About these data: all values are estimated by a machine-learned model of the named method and are neither calculated nor measured. Some random noise has been added.

ML-HSE06 neutral-pair binding energy for interstitial S captured by an empty Te lattice site in ZnTe: about 5.38 eV.
Modelling the PdSn3/Si(001) heterointerface hosting substitutional B (remark: an idealized interface) with ML-r2SCAN, one finds that the best-site segregation energy is about -0.9 eV.
As for one Zn atom adsorbed on the sheet in the first coordination shell of the Ti adatom in monolayer MoS2, the neutral binding energy (referenced to the two isolated neutral defects, positive if pairing is favoured) with ML-HSE06 comes out at about 1.5 eV.
According to ML-r2SCAN, the separation energy per unit area (after relaxation, impurity kept on the side that minimizes the energy) for the Mg(0001)/TiN(001) (rock salt structure) boundary decorated with Cl at 11.2 atoms per nm² (remark: not checked against measurements) equals about 0.47 J/m².
We report the ML-r2SCAN segregation energy for the Zn_i defect where CaSi meets Ge(001) (remark: an idealized interface) as about -2.80 eV.
This section concerns Bi on the Ge sublattice sitting between the La3Sn7 film and the Ge(001) surface (remark: an idealized interface), whose energy of segregation (dopant at the optimal interface site minus dopant in the semiconductor) in ML-r2SCAN is -1.8 eV.
